Rough figures, taken from calculations and perturbed at random.

Applied to antimony substituted for germanium or silicon at the interface of Ge grown on Si(111) (1.95×10¹⁴ per cm²), approximate HSE06 hybrid DFT gives the energy change on moving the impurity from bulk germanium to the interface as about -0.2 eV.
Approximate HSE06 hybrid DFT puts the binding energy (n-type limit, EF = Ec, isolated defects minus complex) for a tin–zinc defect pair (Sn(Si)–Zn(Si)) in diamond cubic Si at 0.1 eV.
Density functional theory with approximate r2SCAN+rVV10 puts the W_sep for Sc2O2S(0001) on top of SnO2(110) at 0.59 J/m².
If approximate HSE06 hybrid DFT is used for Sn on In's site next to a vacancy of In in CuAu-I ordered InGaAs2 (P-4m2, an ordered alloy) (remark: Sn_In–v_In can rearrange into a lower defect; v_In can rearrange into a lower defect), the resulting binding energy (p-type limit, EF = Ev, isolated defects minus complex) is about 0.00 eV.
The entry for a calcium–calcium defect pair (Ca(Zr)–Ca(Zr)) in m-ZrO2 (remark: the host may rearrange around Ca_Zr–Ca_Zr(0); the host may rearrange around Ca_Zr(0)) records the approximate HSE06 hybrid DFT binding energy (neutral pair from neutral constituents, isolated defects minus complex) as 0.35 eV.
Within the approximate HSE06 hybrid DFT approximation, the binding energy (neutral pair from neutral constituents, isolated defects minus complex) for a zirconium–zirconium defect pair (Zr(Si)–Zr(Si)) in α-quartz SiO2 takes the value about -0.08 eV.
Approximate HSE06 + spin-orbit coupling | the interface of In0.0625Al0.5625Ga0.375As with Al0.6875Ga0.3125As0.5625P0.4375, coherently strained to (001)-oriented GaAs | valence-band offset (In0.0625Al0.5625Ga0.375As minus Al0.6875Ga0.3125As0.5625P0.4375) | 0.25 eV
